compound; functional; remark; electron barrier from the first layer into the second [eV]
In0.0625Ga0.9375As0.8125P0.1875/Ge on Ge(110); ML-HSE06+SOC; this method failed a lab check; -0.03
MgS0.5Se0.5/GaAs0.3125Sb0.6875 interface grown on GaSb(001); ML-HSE06+SOC; this method failed a lab check; -0.64
In0.4375Ga0.5625As/In0.3125Al0.25Ga0.4375As0.8125Sb0.1875 interface grown on InP(001); ML-HSE06+SOC; this method failed a lab check; 0.35
Zn0.25Mg0.75S0.5625Se0.4375/Al0.75Ga0.25P0.6875Sb0.3125 interface grown on In0.25Al0.75P(001); ML-HSE06+SOC; this method failed a lab check; -0.20
Ge0.9375Sn0.0625/In0.3125Al0.0625Ga0.625P interface grown on Si0.875Ge0.125(001); ML-HSE06+SOC; this method failed a lab check; 0.18
Mg0.4375Cd0.5625S/Al0.25Ga0.75As0.9375Sb0.0625 interface grown on GaAs(001); ML-HSE06+SOC; this method failed a lab check; 0.38
Al0.75Ga0.25As/Al0.0625Ga0.9375As interface grown on Si0.5Ge0.5(001); ML-HSE06+SOC; this method failed a lab check; -0.04
GaP/GaAs0.0625P0.9375 on GaP(110); ML-HSE06+SOC; this method failed a lab check; -0.01
In0.125Ga0.875As/Al0.375Ga0.625As0.625Sb0.375 interface grown on InP(001); ML-HSE06+SOC; this method failed a lab check; 0.61
Zn0.1875Mg0.8125S/GaAs0.625Sb0.375 on GaAs(110); ML-HSE06+SOC; this method failed a lab check; -0.31
gallium arsenide/GaAs0.9375P0.0625 interface grown on InP(001); ML-HSE06+SOC; this method failed a lab check; 0.03
GaAs0.875Sb0.125/indium arsenide interface grown on InP(110); ML-HSE06+SOC; this method failed a lab check; -0.14